Estimates for ideal, clean interfaces

* Cmcm Y3Ge4(001) on Pnma HfSi(110): estimated r2SCAN+rVV10 separation work 2.14 J/m2
* LaTe(100)/hexagonal La(0001) stack: estimated r2SCAN+rVV10 separation work 1.22 J/m2